Formula	Symmetry	Method	Plasma energy ħω_p [eV]
ScZrAl2	Pmmm	ML-DFT-r2SCAN	3.93
Zr2Ti5Al13	P4/mmm	ML-DFT-r2SCAN	3.24